Machine-learning estimates, not calculations

Formula & Functional & Remark & Result \\
\hline
CoSn2(101) on top of ScNiSb(110) & ML-estimated r2SCAN+rVV10 & this method failed a lab check: work of separation & work of interfacial separation 1.98 J m⁻² \\
Cu3Ge(100) on top of La2O2Te(101) & ML-estimated r2SCAN+rVV10 & this method failed a lab check: work of separation & work of interfacial separation 0.72 J m⁻² \\
TiAlN2(001) [rock salt (100)] on top of NiB(111) & ML-estimated r2SCAN+rVV10 & - & work of interfacial separation 2.55 J m⁻² \\
CaAg(010) on top of Fe4N(111) & ML-estimated r2SCAN+rVV10 & - & work of interfacial separation 2.2 J m⁻² \\
Rh(111) bonded to ScPO4(100) & ML-estimated r2SCAN+rVV10 & this method failed a lab check: a work of adhesion's change between two substrates & work of separation (WoS) 0.8 J m⁻² \\
P6/mmm YCu5(0001) on P63/mmc Ti2AlN(0001) & ML-estimated r2SCAN+rVV10 & - & work of interfacial separation 4.38 J m⁻² \\
R-3 Mo3Te4(01-12) on P63mc CdS(11-20) & ML-estimated r2SCAN+rVV10 & this method failed a lab check: work of separation & work of interfacial separation 0.31 J m⁻² \\
HgIn(01-12) on top of BaO2(001) & ML-estimated r2SCAN+rVV10 & this method failed a lab check: work of separation & work of interfacial separation 0.58 J m⁻² \\
NbO(100) on top of Nb2Se9(001) & ML-estimated r2SCAN+rVV10 & this method failed a lab check: work of separation & work of interfacial separation 2.67 J m⁻² \\
Ti3SiC2(10-12) on top of Cs2HgO2(001) & ML-estimated r2SCAN+rVV10 & this method failed a lab check: work of separation & work of interfacial separation 1.19 J m⁻² \\
I-42d AgGaS2(101) on Pbca PdSe2(001) & ML-estimated r2SCAN+rVV10 & - & work of interfacial separation 0.4 J m⁻² \\
Ru5Si3(110) on top of Co2AlSi2(01-11) & ML-estimated r2SCAN+rVV10 & - & work of interfacial separation 4.49 J m⁻² \\